ML-r2SCAN+rVV10 gives amorphous Mg54B46 oxide (remark: a learned potential made the glass) a Young's modulus of 92 GPa.

ML-r2SCAN+rVV10 with HSE06 band edges predicts that a Sr-on-Ag substitution in Ga₂AgAsSe₂ (space group I-4m2, no. 119) (remark: further charges may be stable) has a transition level above valence band (+1/0) of 0.90 eV.

ML-r2SCAN+rVV10 gives the (110) surface of Zr5CeSi4 (space group P4/m) a work function of 3.31 eV.

ML-r²SCAN gives amorphous Ti₀.₃₄Mg₀.₂₉Hf₀.₂₄Y₀.₁₃O₁.₆₄₅ (remark: a learned potential made the glass) a static dielectric constant of 19.7.

ML-r2SCAN, quasi-harmonic to first order gives GaPdLa (space group P6₃/mmc, no. 194) a mean linear thermal expansion at 300 K by r2SCAN of 12.7 10⁻⁶/K.

ML-r²SCAN gives GaIrAl₂ (space group P4/mmm, no. 123) a formation energy of -0.49 eV per atom.

ML-r²SCAN gives Ta₂N₃ (space group P2₁/m, no. 11) a formation energy of -1.20 eV per atom.

ML-r2SCAN+D3 gives amorphous Si₀.₂₆Sb₀.₀₇Te₀.₃₈Se₀.₂₉ (remark: a learned potential made the glass) a formation energy of -0.15 eV/atom.

ML-r2SCAN+rVV10 with HSE06 band edges predicts that hexagonal Hf₅Si₃(10-10) on an orthorhombic thallium(III) fluoride (010) substrate (remark: this method failed a lab check) has an electron barrier of -0.63 eV.

ML-r2SCAN+rVV10 gives the (011) face of In₂PbSe₄ (space group Cccm, no. 66) an ionization energy of 6.20 eV.

an ML model of the study of a defect (r2SCAN, against HSE06's band edges) predicts that a vanadium-on-In substitution in InP (space group P6₃mc, no. 186) (remark: further charges may be stable) has a defect's formation energy in mid-gap, under the growth that favours it of 1.49 eV.

ML-r²SCAN predicts that PtCsNCl (space group P-3m1, no. 164) has a shear modulus of 13.4 GPa.